Estimates, from a fitted model

Columns: ML-estimated formation energy [eV/atom]; ML-estimated Debye temperature θ_D [K]; ML-estimated bulk modulus K [GPa]; ML-estimated hardness [GPa]
Ti<sub>4</sub>Si | -0.43 470 124 10.4
Pb<sub>3</sub>Rb<sub>2</sub>Br<sub>8</sub> | -1.30 120 13.9 0.316
HfRu2 (P63/mmc) | -0.40 310 242 8.2
Ni4O3 (I41/amd) | -1.02 450 181 5.3
GdNaRb<sub>2</sub>Cl<sub>6</sub> (Fm-3m, no. 225) | -2.43 200 21.8 0.77
Yb2Te3 | -1.46 170 48.1 1.69
Er4Pt2SO9 | -2.75 340 152 8.1
praseodymium diphosphide | -1.21 340 74 6.0